- Hf0.9P0.1O2.05 on top of Si: ML-r²SCAN with hybrid band edges (remark: a learned potential made the glass; this method failed a lab check) conduction band offset Ec(Hf0.9P0.1O2.05) − Ec(Si) 1.7 eV
- Si0.7As0.3O1.84N0.2 on top of GaN: ML-r²SCAN with hybrid band edges (remark: a learned potential made the glass; this method failed a lab check) conduction band offset Ec(Si0.7As0.3O1.84N0.2) − Ec(GaN) 2.9 eV
- Ti0.6B0.4O1.8 on top of GaN: ML-r²SCAN with hybrid band edges (remark: a learned potential made the glass; this method failed a lab check) conduction band offset Ec(Ti0.6B0.4O1.8) − Ec(GaN) 1.2 eV
- amorphous La0.6Ga0.4O1.5 on 4H-SiC: ML-r²SCAN with hybrid band edges (remark: a learned potential made the glass; this method failed a lab check) conduction band offset Ec(La0.6Ga0.4O1.5) − Ec(4H-SiC) 0.1 eV
- Nd0.7Si0.3O1.65 on top of GaN: ML-r²SCAN with hybrid band edges (remark: a learned potential made the glass; this method failed a lab check; 4f levels left out) conduction band offset Ec(Nd0.7Si0.3O1.65) − Ec(GaN) 2.2 eV
- Hf2P2O9 on top of InGaP2: ML-r²SCAN with hybrid band edges (remark: a learned potential made the glass; this method failed a lab check) conduction band offset Ec(Hf2P2O9) − Ec(InGaP2) 3.2 eV
- amorphous Si1O1.71N0.19 on 3C-SiC: ML-r²SCAN with hybrid band edges (remark: a learned potential made the glass; this method failed a lab check) conduction band offset Ec(Si1O1.71N0.19) − Ec(3C-SiC) 3.7 eV
- Ba0.5Ta0.5O1.27N0.32 on top of 4H-SiC: ML-r²SCAN with hybrid band edges (remark: a learned potential made the glass; this method failed a lab check) conduction band offset Ec(Ba0.5Ta0.5O1.27N0.32) − Ec(4H-SiC) 0.3 eV